Learned estimates of DFT results for possibly hypothetical materials (not calculations):

compound, symmetry, case, method, remark, result
Nb36RhGe23, Pmm2, (102) surface, ML-r²SCAN, -, surface energy 2.07 J/m2
RbNpCl5, C2/c, -, ML-r²SCAN+rVV10, -, shear modulus 7.1 GPa
C1 O2 Sc3, C2/m, -, ML-HSE, -, predicted band gap 0.00 eV
Ba3 O9 Sm4, R3, -, ML-r²SCAN0, -, static dielectric constant 24.2
NbIr/GaN(10-10), -, -, ML-r²SCAN with HSE06 band edges, this method failed a lab check, electron barrier 0.85 eV
amorphous (SnO₂)₀.₆₁₁(Ta₂O₅)₀.₁₆(Al₂O₃)₀.₁₃₂(Ga₂O₃)₀.₀₉₇, -, -, ML-r²SCAN, a learned potential made the glass, static dielectric constant 13.9
TlAl(SO4)2, C2/m, -, ML-r²SCAN, -, formation energy -1.84 eV/atom
amorphous Ge86La14 oxynitride with 22% N, -, -, an ML model of a learned potential, -, density 4.26 g/cm³
Na(110) on SrF2(110) (fluorite structure), -, -, ML-r²SCAN+rVV10, this method failed a lab check, work of separation 0.40 J/m²
ScNb2B4, C2, -, ML-r²SCAN, -, formation energy -0.83 eV/atom
Al3 Ga1 P4, P-43m, -, ML-r²SCAN, -, static dielectric constant 10.1
P6₃/mmc Co(10-10)/F-43m InAs(100), -, -, ML-r²SCAN+rVV10, this method failed a lab check, work of separation 2.52 J/m²
In1 Li1 Mg2 S4, C2/m, indium vacancy, ML-r²SCAN with HSE06 band edges, further charges may be stable, transition level above valence band (0/-1) 1.12 eV
CsSrAsSe3, P21/c, (110) surface, ML-r²SCAN+rVV10, -, surface energy 0.33 J/m2
amorphous Si50La32Zr18 oxide, -, -, ML-r²SCAN, a learned potential made the glass, static dielectric constant 13.0
amorphous B0.6Ta0.4O1.9 on monolayer MoTe2, -, -, ML-r²SCAN with hybrid band edges, a learned potential made the glass; this method failed a lab check, electron barrier 0.83 eV
Al1 Hf2 Sc16, R3m, -, ML-r²SCAN, -, formation energy 0.01 eV/atom
FeRh6Al5, Cmmm, "Al and Fe on each other's sites, charge: 0", ML-r²SCAN, -, energy to exchange two nearby atoms 0.06 eV
Co1 Ni1 O12 V4, C2, -, ML-HSE, -, electronic permittivity 4.06
Ag2 Ca1 Ni1, Pnma, -, ML-r²SCAN, -, phonon-limited resistivity at 300 K 15.0 μΩ cm
Cr(110)/monolayer MoSe₂ junction, -, -, ML-r²SCAN+rVV10 with HSE06 band edges, this method failed a lab check, electron barrier 0.81 eV
B2 Ca1 Rh2, Fddd, (102) surface plane, ML-r²SCAN, -, work function 4.15 eV
F6 Fe1 Ga1, R-3, "(11-20) surface plane, from the bulk band edges", ML-HSE, -, ionization energy 12.06 eV
In1 La1 Mg1 Rh1, R3m, -, ML-r²SCAN, -, shear modulus 22.5 GPa